| Crystal | Symmetry | Theory | Maximum thin-film energy harvesting figure of merit [GPa] |
|---|---|---|---|
| AlGaSb2 | I-42d | ML-r2SCAN | 0.2 |
| Ag4(SO4)Se | P213 | ML-r2SCAN | 0.1 |
| GaBiO3 | R32 | ML-r2SCAN | 40.8 |
| CaNb4O8 | P1 | ML-r²SCAN+U and HSE06 | 6.3 |
| Ni3HfO5 | P42mc | ML-PBEsol+U | 0.8 |
| K2Cu(TiO3)2 | Fdd2 | ML-r²SCAN and HSE06 | 2.4 |
| Ag47BiS24 | Amm2 | ML-r²SCAN+rVV10 and r²SCAN | 1.3 |
| Ca2BaO3 | Cmc21 | ML-r2SCAN | 17.0 |
| Gd3MgAlS7 | P63 | ML-r²SCAN and HSE06 | 1.4 |
| NaLiGa2S4 | I-4 | ML-r2SCAN | 2.9 |
| CaLaZnSnN6 | P1 | ML-r²SCAN+U and HSE06 | 4.3 |
| BaHfSi3O9 | P-6c2 | ML-r2SCAN | 0.4 |
| CuTmTeS | I212121 | ML-r2SCAN | 0.4 |
| Ge9Te4S16 | I-4 | ML-r²SCAN+rVV10 and r²SCAN | 0.3 |
| MgHgZn2Se4 | I-42m | ML-r²SCAN+rVV10 and r²SCAN | 0.5 |
| Rb17Mg3Mn4I22Br9 | P63cm | ML-r²SCAN+U+rVV10 and HSE06 | 0.0 |